Machine-learning estimates, not calculations

Calculations on ferroelectric orthorhombic ZrO₂(110) covered by LaCuOSe(100) with ML-estimated r²SCAN+rVV10 yield a work of interfacial separation of 1.41 J/m2.

Calculations on tetragonal HfO₂(101) covered by FeAl₆(001) with ML-estimated r²SCAN+rVV10 (remark: this method failed a lab check: work of separation) yield a work of interfacial separation of 1.54 J/m2.